Calculated results with some random noise added

{"compound": "c-Si", "system": "pair made of a substitutional Au impurity and C in an interstitial position", "method": "approximate DFT-HSE06", "remark": "Au_Si–C_i(+1) can rearrange into a lower defect; Au_Si–C_i can rearrange into a lower defect", "charge-state transition level (+/0) referenced to the VBM [eV]": 0.26}
{"compound": "2H-MoS2", "space_group": "No. 194", "system": "pair made of substitutional F on the S site and substitutional Se on the S site", "method": "approximate DFT-HSE06", "remark": "F_S–Se_S(-1) has its parts in two layers", "binding energy of the complex for F_S⁻ + Se_S⁰ -> (F_S–Se_S)⁻ (energy cost of separating the pair) [eV]": -0.56}
{"compound": "ordered Hf0.5Zr0.5O2", "space_group": "No. 7", "system": "pair made of substitutional N on the O site and substitutional Ta on the Hf site, alloy in an ordered configuration", "method": "approximate DFT-HSE06", "binding energy of the complex for N_O⁻ + Ta_Hf⁻ -> (N_O–Ta_Hf)²⁻ (energy cost of separating the pair) [eV]": 0.17}
{"compound": "rock-salt ZrN", "system": "Pd–vacancy pair moving on the Zr sublattice", "method": "approximate DFT-r2SCAN", "ΔEm for 3D migration [eV]": 2.75}
{"compound": "monoclinic ZrO2", "space_group": "No. 14", "system": "pair made of substitutional F on the O site and substitutional N on the O site", "method": "approximate DFT-HSE06", "binding energy of the complex for neutral defects (energy cost of separating the pair) [eV]": 3.92}
{"compound": "hafnon (HfSiO4)", "system": "pair made of substitutional N on the O site and substitutional P on the Si site", "method": "approximate DFT-HSE06", "binding energy of the complex for neutral defects (energy cost of separating the pair) [eV]": 5.42}
{"compound": "o-HfO2", "space_group": "No. 29", "system": "pair made of substitutional La on the Hf site and an O vacancy", "method": "approximate DFT-HSE06", "charge-state transition level (-/3-) referenced to the VBM [eV]": 4.78}
{"compound": "hexagonal La2O3", "space_group": "No. 164", "system": "pair made of substitutional Ge on the La site and substitutional N on the O site", "method": "approximate DFT-HSE06", "remark": "Ge_La–N_O(+5) may not be converged; N_O(+4) may not be converged", "binding energy of the complex for Ge_La⁺ + N_O⁴⁺ -> (Ge_La–N_O)⁵⁺ (energy cost of separating the pair) [eV]": 0.47}
{"compound": "wurtzite GaN", "system": "pair made of substitutional Ca on the Ga site and substitutional Sc on the Ga site", "method": "approximate DFT-HSE06", "charge-state transition level (+/0) referenced to the VBM [eV]": -0.03}
{"compound": "4H-SiC", "system": "pair made of substitutional F on the C site and a C vacancy", "method": "approximate DFT-HSE06", "binding energy of the complex for F_C⁺ + V_C²⁺ -> (F_C–V_C)³⁺ (energy cost of separating the pair) [eV]": 0.55}
{"compound": "zinc-blende AlAs", "space_group": "No. 216", "system": "pair made of substitutional Te on the As site and an Al vacancy", "method": "approximate DFT-HSE06", "charge-state transition level (+/0) referenced to the VBM [eV]": 0.52}
{"compound": "CaF2", "space_group": "Fm-3m", "system": "La on Ca's site next to interstitial H", "method": "approximate DFT-HSE06", "remark": "La_Ca–H_i(+2) is lower with its parts further apart", "binding energy of the complex for La_Ca⁺ + H_i⁺ -> (La_Ca–H_i)²⁺ (energy cost of separating the pair) [eV]": -1.1}
{"compound": "2H-WS2", "space_group": "P63/mmc", "system": "Mo on W's site next to a vacancy of S", "method": "approximate DFT-HSE06", "binding energy of the complex for Mo_W⁰ + V_S⁰ -> (Mo_W–V_S)⁰ (energy cost of separating the pair) [eV]": -0.19}
{"compound": "zinc-blende GaSb", "space_group": "No. 216", "system": "pair made of substitutional Si on the Sb site and a Sb vacancy", "method": "approximate DFT-HSE06", "remark": "Si_Sb–v_Sb(-2) can rearrange into a lower defect; the host may rearrange around Si_Sb–v_Sb(-2); Si_Sb–v_Sb can rearrange into a lower defect; v_Sb(-1) can rearrange into a lower defect; v_Sb can rearrange into a lower defect", "binding energy of the complex for Si_Sb⁻ + V_Sb⁻ -> (Si_Sb–V_Sb)²⁻ (energy cost of separating the pair) [eV]": 0.01}
{"compound": "zinc-blende GaP", "system": "pair made of substitutional N on the P site and substitutional Si on the Ga site", "method": "approximate DFT-HSE06", "charge-state transition level (0/-) referenced to the VBM [eV]": 1.58}
{"compound": "α-quartz GeO2", "system": "pair made of substitutional N on the O site and substitutional Y on the Ge site", "method": "approximate DFT-HSE06", "remark": "N_O–Y_Ge can rearrange into a lower defect; Y_Ge can rearrange into a lower defect", "binding energy of the complex for n-type limit, EF = Ec (energy cost of separating the pair) [eV]": -0.86}
{"compound": "cubic Sc2O3", "space_group": "Ia-3", "system": "Al on Sc's site next to Zr on Sc's site", "method": "approximate DFT-HSE06", "charge-state transition level (+/0) referenced to the VBM [eV]": 5.32}
{"compound": "wurtzite AlN", "space_group": "No. 186", "system": "pair made of substitutional Si on the Al site and a N vacancy", "method": "approximate DFT-HSE06", "binding energy of the complex for Si_Al⁺ + V_N²⁻ -> (Si_Al–V_N)⁻ (energy cost of separating the pair) [eV]": 2.07}
{"compound": "zinc-blende InP", "space_group": "F-43m", "system": "S on P's site next to a vacancy of P", "method": "approximate DFT-HSE06", "remark": "the host may rearrange around S_P–v_P(0)", "binding energy of the complex for n-type limit, EF = Ec (energy cost of separating the pair) [eV]": 0.49}
{"compound": "InGaZnO4", "space_group": "No. 10", "system": "pair made of substitutional Al on the Zn site and substitutional Li on the Zn site, alloy in an ordered configuration", "method": "approximate DFT-HSE06", "binding energy of the complex for Al_Zn⁺ + Li_Zn⁻ -> (Al_Zn–Li_Zn)⁰ (energy cost of separating the pair) [eV]": -0.2}
{"compound": "c-In2O3", "system": "pair made of substitutional N on the O site and substitutional W on the In site", "method": "approximate DFT-HSE06", "charge-state transition level (4+/2+) referenced to the VBM [eV]": 0.55}
{"compound": "cubic ZnTe", "system": "pair made of substitutional Al on the Zn site and a Te vacancy", "method": "approximate DFT-HSE06", "remark": "Al_Zn–v_Te can rearrange into a lower defect; v_Te can rearrange into a lower defect", "binding energy of the complex for Al_Zn⁺ + V_Te⁰ -> (Al_Zn–V_Te)⁺ (energy cost of separating the pair) [eV]": 0.42}
{"compound": "cubic BAs", "system": "arsenic–boron divacancy", "method": "approximate DFT-HSE06", "remark": "v_As–v_B(-2) can rearrange into a lower defect; v_As–v_B can rearrange into a lower defect", "charge-state transition level (2-/3-) referenced to the VBM [eV]": 1.64}
{"compound": "h-BN", "space_group": "P63/mmc", "system": "B on N's site next to O on N's site", "method": "approximate DFT-HSE06", "charge-state transition level (0/-) referenced to the VBM [eV]": 3.62}
{"compound": "β-Ga2O3", "system": "pair made of substitutional C on the O site and substitutional Mg on the Ga site", "method": "approximate DFT-HSE06", "remark": "C_O–Mg_Ga(+5) has rearranged away from the named sites; C_O–Mg_Ga(+5) may not be converged; the host may rearrange around C_O–Mg_Ga(+3); the host may rearrange around C_O–Mg_Ga(+5)", "charge-state transition level (5+/3+) referenced to the VBM [eV]": 1.93}
{"compound": "zircon-type ZrSiO4", "system": "interstitial Cl diffusion, q = +1", "method": "approximate DFT-r2SCAN", "E_mig along [0 0 1] [eV]": 0.68}
{"compound": "BeO", "space_group": "P63mc", "system": "N migration by the interstitial mechanism, wurtzite, charge -3", "method": "approximate DFT-HSE06", "ΔEm for 3D migration [eV]": 3.7}
{"compound": "bixbyite Y2O3", "system": "interstitial Ru diffusion, q = +1, unpaired electrons: 1", "method": "approximate DFT-r2SCAN", "remark": "If the spin changes on the way, to 3 unpaired electrons, the barrier in r2SCAN could be as low as 2.10 eV; If the spin changes on the way, to 3 unpaired electrons, the barrier in HSE06 could be as low as 2.14 eV", "ΔEm for 3D migration [eV]": 2.23}
{"compound": "2H-WSe2", "space_group": "No. 194", "system": "pair made of substitutional Mo on the W site and H in an interstitial position", "method": "approximate DFT-HSE06", "binding energy of the complex for p-type limit, EF = Ev (energy cost of separating the pair) [eV]": 0.2}
{"compound": "alpha-quartz SiO2", "space_group": "No. 154", "system": "pair made of an O vacancy and H in an interstitial position", "method": "approximate DFT-HSE06", "binding energy of the complex for V_O⁰ + H_i⁻ -> (V_O–H_i)⁻ (energy cost of separating the pair) [eV]": 0.84}
{"compound": "Cu2O", "space_group": "Pn-3m", "system": "N on O's site next to N on O's site", "method": "approximate DFT-HSE06", "charge-state transition level (+/0) referenced to the VBM [eV]": 0.53}
{"compound": "TiO2", "space_group": "P42/mnm", "system": "Sn migration by the interstitial mechanism, rutile, charge +4", "method": "approximate DFT-r2SCAN", "E_mig along [1 0 0] [eV]": 1.05}